YAuF6 (P42/m) was studied in ML-DFT-HSE06, where its electronic contribution to the dielectric constant equals 2.5. Sr8Si2Pt4N4O13 (C2/m) was studied in ML-r2SCAN and r2SCAN+rVV10, where its electronic contribution to the dielectric constant equals 5.4. Within ML-DFT-r2SCAN, K2BiNbO6 (Fm-3m) is found to have a r2SCAN high-frequency relative permittivity of 5.9. Within ML-DFT-HSE06, FeRhF6 (R-3) is found to have an electronic contribution to the dielectric constant of 3.1. Within ML-DFT-HSE06, NaSc3SiS7 (P63) is found to have an electronic contribution to the dielectric constant of 6.2. KBeCr5Cu3S12 (P21) was studied in ML-B3LYP, where its electronic contribution to the dielectric constant equals 8. SrLu2O4 (Fd-3m) was studied in ML-DFT-r2SCAN, where its electronic contribution to the dielectric constant equals 3.6. Within ML-DFT-r2SCAN, SrYScO4 (Pnma) is found to have a r2SCAN high-frequency relative permittivity of 4.0.